A fitted model's guesses for materials that may not exist.

Compound, Symmetry, Case, Functional, Remark, Result
Be₂B₂O₅, Cm, -, ML-hybrid DFT (HSE06), -, estimated energy gap 8.93 eV
CaNd2O4, Pnma, "interstitial Ca, in the growth that favours it most", ML-r²SCAN with HSE06 band edges, further charges may be stable, ΔHf (EF = E_VBM + Eg/2) 0.31 eV